{"formula": "tetragonal ZrO2(001) contacted by Cu3Au(100)", "xc": "ML-r2SCAN+rVV10 with HSE06 band edges", "remark": "this method failed a lab check", "electron barrier [eV]": 1.08}
{"formula": "Lu2Si2O7(110) contacted by MoSi2(001)", "xc": "ML-r2SCAN+rVV10 with HSE06 band edges", "remark": "this method failed a lab check", "electron barrier [eV]": 1.73}
{"formula": "LiBr(100) contacted by MgAu(111)", "xc": "ML-r2SCAN+rVV10 with HSE06 band edges", "remark": "this method failed a lab check", "electron barrier [eV]": 2.75}
{"formula": "SiO2(001) [I-42d] contacted by FePt(001)", "xc": "ML-r2SCAN+rVV10 with HSE06 band edges", "remark": "this method failed a lab check", "electron barrier [eV]": 3.20}
{"formula": "I41md NbP(103) on P41212 TeO2(101), fit 2", "xc": "ML-r2SCAN+rVV10 with HSE06 band edges", "remark": "this method failed a lab check", "electron barrier [eV]": 1.61}
{"formula": "MnF2(100) contacted by IrGe(001)", "xc": "ML-r2SCAN+rVV10 with HSE06 band edges", "remark": "this method failed a lab check", "electron barrier [eV]": 2.57}
{"formula": "Sc2O2S(0001) contacted by Fe2B(101)", "xc": "ML-r2SCAN+rVV10 with HSE06 band edges", "remark": "this method failed a lab check", "electron barrier [eV]": 1.06}
{"formula": "SnO2(110) contacted by Hf(0001)", "xc": "ML-r2SCAN+rVV10 with HSE06 band edges", "remark": "this method failed a lab check", "electron barrier [eV]": -0.66}
{"formula": "Pm-3m YPt3(100) on Fm-3m SrS(100)", "xc": "ML-r2SCAN+rVV10 with HSE06 band edges", "remark": "this method failed a lab check", "electron barrier [eV]": 1.11}
{"formula": "Pnma Ni2Ge(001) on Cmcm CaPtO3(011)", "xc": "ML-r2SCAN+rVV10 with HSE06 band edges", "remark": "this method failed a lab check", "electron barrier [eV]": 1.59}
{"formula": "LaInO3(110) contacted by VB2(10-11)", "xc": "ML-r2SCAN+rVV10 with HSE06 band edges", "remark": "this method failed a lab check", "electron barrier [eV]": 1.40}
{"formula": "MgSiN2(010) contacted by NbAs(101)", "xc": "ML-r2SCAN+rVV10 with HSE06 band edges", "remark": "this method failed a lab check", "electron barrier [eV]": 2.75}
{"formula": "I4/m Nb5Te4(100) on P63/mmc AgCoO2(0001)", "xc": "ML-r2SCAN+rVV10 with HSE06 band edges", "remark": "this method failed a lab check", "electron barrier [eV]": 1.46}
{"formula": "RuAs2(010) contacted by RuAl(100), fit 2", "xc": "ML-r2SCAN+rVV10 with HSE06 band edges", "remark": "this method failed a lab check", "electron barrier [eV]": 0.01}
{"formula": "P21/m NbSe3(001) on P42/mnm SnO2(110)", "xc": "ML-r2SCAN+rVV10 with HSE06 band edges", "remark": "this method failed a lab check", "electron barrier [eV]": -0.27}
{"formula": "ZnGa2O4(100) contacted by YZn(100)", "xc": "ML-r2SCAN+rVV10 with HSE06 band edges", "remark": "this method failed a lab check", "electron barrier [eV]": 0.27}
{"formula": "AgSc5Se8(001) [P-42m] contacted by Mo2C(111), fit 2", "xc": "ML-r2SCAN+rVV10 with HSE06 band edges", "remark": "this method failed a lab check", "electron barrier [eV]": 0.34}
{"formula": "P-6m2 NbN(10-10) on Pbam PbZrO3(001)", "xc": "ML-r2SCAN+rVV10 with HSE06 band edges", "remark": "this method failed a lab check", "electron barrier [eV]": 1.34}
{"formula": "P4/mmm FePt(101) on P-6m2 GaSe(0001)", "xc": "ML-r2SCAN+rVV10 with HSE06 band edges", "remark": "this method failed a lab check", "electron barrier [eV]": 0.53}
{"formula": "Ba2ZrS4(001) contacted by NbAu2(10-10)", "xc": "ML-r2SCAN+rVV10 with HSE06 band edges", "remark": "this method failed a lab check", "electron barrier [eV]": -0.89}
{"formula": "Ga4GeO8(001) contacted by Ti2GaN(10-10), fit 2", "xc": "ML-r2SCAN+rVV10 with HSE06 band edges", "remark": "this method failed a lab check", "electron barrier [eV]": 0.30}
{"formula": "Pnma TiB(001) on I41/a SrZnF4(001)", "xc": "ML-r2SCAN+rVV10 with HSE06 band edges", "remark": "this method failed a lab check", "electron barrier [eV]": 1.11}
{"formula": "Im-3m Nb(110) on P-3m1 BaMg2As2(0001)", "xc": "ML-r2SCAN+rVV10 with HSE06 band edges", "remark": "this method failed a lab check", "electron barrier [eV]": 0.18}
{"formula": "CuGaO2(01-12) contacted by TiAl(110)", "xc": "ML-r2SCAN+rVV10 with HSE06 band edges", "remark": "this method failed a lab check", "electron barrier [eV]": 0.81}
{"formula": "BaMg2Sb2(10-11) contacted by Ta(110)", "xc": "ML-r2SCAN+rVV10 with HSE06 band edges", "remark": "this method failed a lab check", "electron barrier [eV]": 0.11}
{"formula": "K3Sb(10-10) contacted by TiAl3(001), fit 4", "xc": "ML-r2SCAN+rVV10 with HSE06 band edges", "remark": "this method failed a lab check", "electron barrier [eV]": -0.04}
{"formula": "Fm-3m Ag(100) on Pnnm PtO2(010)", "xc": "ML-r2SCAN+rVV10 with HSE06 band edges", "remark": "this method failed a lab check", "electron barrier [eV]": 1.03}
{"formula": "Sr3SiO5(100) contacted by ErMg(100)", "xc": "ML-r2SCAN+rVV10 with HSE06 band edges", "remark": "this method failed a lab check; 4f levels left out", "electron barrier [eV]": 1.48}
{"formula": "Cmcm TiSi2(021) on Fm-3m CaO(100)", "xc": "ML-r2SCAN+rVV10 with HSE06 band edges", "remark": "this method failed a lab check", "electron barrier [eV]": 1.94}
{"formula": "HfSe2(0001) contacted by TiAl(110)", "xc": "ML-r2SCAN+rVV10 with HSE06 band edges", "remark": "this method failed a lab check", "electron barrier [eV]": 0.13}
{"formula": "P6/mmm VB2(10-11) on Fm-3m Ar(100)", "xc": "ML-r2SCAN+rVV10 with HSE06 band edges", "remark": "this method failed a lab check", "electron barrier [eV]": 3.79}
{"formula": "AlN(10-10) contacted by AlTi4N3(0001)", "xc": "ML-r2SCAN+rVV10 with HSE06 band edges", "remark": "this method failed a lab check", "electron barrier [eV]": 2.44}